Estimates, from a fitted model

# ML-estimated band gap [eV]; ML-estimated formation enthalpy [eV/atom]; ML-estimated Debye characteristic temperature [K]
Cs2As0.05P0.95Pd3S6: 1.80, -0.75, 160
Ba2Li2NiO2Se2: 1.63, -1.96, 260
MoTe1.1Se0.9: 1.17, -0.51, 230
Lu0.56Er0.44PO4: 8.28, -3.38, 490
Ag3AlS3: 2.11, -0.55, 180
AgBrHg3: 1.50, -0.27, 110
TaCu2.97K0.03Se4 [#215]: 2.39, -0.57, 210
AgInSi0.2Al3.8Se8: 2.33, -0.87, 230
Ni3V0.75Ga0.25S4: 0.40, -0.65, 350
Sr0.42Pb0.58S: 1.84, -1.33, 220
Mo0.2W0.8O2 [#194]: 1.01, -2.06, 470
AlBa2SmTe5: 1.42, -1.54, 170
ILuTe: 2.30, -1.49, 140
ZnSi0.96Ge0.04: 0.92, -0.01, 390
BeSiP2: 2.02, -0.50, 660
Sb2Te2.35S0.65: 0.42, -0.17, 170
AgGaS4Si: 3.44, -0.76, 280
AuIn5Te7.3Ti0.7: 0.58, -0.40, 160
CsSn0.1Ge0.9I3 [R3m]: 1.63, -0.96, 120
Zn0.9899Sc0.0101S: 3.66, -1.07, 340
As2Br3Zn4: 2.25, -0.72, 200
AuBe2F2KO3: 3.01, -2.23, 310
Co6O18Se2Zn5: 2.55, -1.44, 440
La4Ga0.96In0.04SbS9 [#92]: 2.19, -1.83, 270